These calculated values have been blurred a little, so none is exact

approximate HSE06 gives the nearest-neighbour configuration of Nb occupying one Hf site and the N_i defect in monoclinic HfO2 (remark: Nb_Hf–N_i can rearrange into a lower defect) a thermodynamic charge transition level (+4/+3) from the valence band of 1.95 eV.
approximate HSE06 gives a complex of a Ga atom occupying an Al site and a Zr atom occupying an Al site in alpha-Al2O3 [R-3c] (remark: some electrons of Ga_Al–Zr_Al(-2) may be the host's own) a -1/-2 level, VBM-referenced of 8.09 eV.
approximate HSE06 predicts that the Ti_Si-V_Si pair in 4H-SiC [P63mc] (remark: Ti_Si–v_Si(-1) can rearrange into a lower defect; Ti_Si–v_Si can rearrange into a lower defect) has a position of the -1/-2 level above the VBM of 1.97 eV.